Values estimated by a neural network for real and hypothetical materials

According to ML-r2SCAN+rVV10, amorphous Si51Ba49 oxynitride with 5% N (remark: a learned potential made the glass) has a mass density (ρ) of 4.28 g/cc.